Learned estimates of DFT results for materials that may not exist (not first-principles results)

Li15Ca2B12Pd4Rh24 [Pm-3m] was studied in ML-DFT-r2SCAN, where its real part of the dielectric function at 633 nm equals -3.
Within ML-r2SCAN+U shifted to the HSE06 gap, AtBiHgO6 [P-31c] is found to have a refractive index at 589 nm (E ⊥ c) of 2.8.
Ca3Mg3Ni4O15Zn [P-1] (calculated at 300 K) was studied in ML-r2SCAN+U, where its lattice part of the thermal conductivity along c equals 9 W m⁻¹ K⁻¹.
BMn2Pd6 [P4/mmm] was studied in ML-DFT-r2SCAN, where its single-crystal elastic constant C66 equals 57 GPa.
AlAuPdSc [F-43m] was studied in ML-DFT-r2SCAN, where its energy of cohesion equals 4.6 eV per atom.
H6I2Sc2Sr [C2/m] was studied in ML-r2SCAN+rVV10, where its estimated Eg^dir (with SOC) equals 1.8 eV.
Within ML-DFT-r2SCAN, Y5CoZn4 [P4/mmm] is found to have a relative change in magnetic moment per unit volumetric strain, (dM/M)/(dV/V) of 0.9.
B12Fe12In5Os6Ti [R-3m] was studied in ML-DFT-r2SCAN, where its V/N equals 12 Å³/atom.
Within ML-DFT-r2SCAN, Mo3O12TiZr2 [P21/c] is found to have an E(lowest non-FM order) − E(FM) of -4 meV per magnetic atom.
Bi6Mg4O13 [Amm2] was studied in ML-DFT-r2SCAN, where its r2SCAN-calculated gap in the absence of spin-orbit effects equals 2.2 eV.
Within ML-DFT-r2SCAN, Ag8Ni [I4/mmm] is found to have a product of resistivity and electron mean free path along the least favourable axis of 12 ×10⁻¹⁶ Ω m².
MnNa2O13Sr3V4 [P21/c] was studied in ML-r2SCAN+U, where its highest lattice vibrational frequency equals 864 cm-1.
Within ML-DFT-r2SCAN, Y2MgAu9Zn2 [C222] is found to have a width of the energy range where the principal components of Re ε differ in sign of 0.00 eV.
Ga2Sr9V [P4/mmm] was studied in ML-DFT-r2SCAN, where its ρλ product along the best axis equals 45 ×10⁻¹⁶ Ω m².
Within ML-r2SCAN+rVV10, KPbPS4 [Pnma] is found to have a density-of-states mass md* for holes of 4 m_0.
Within ML-DFT-r2SCAN, BiGeN2Ta4 [P-6m2] is found to have a single-crystal elastic constant C33 of 273 GPa.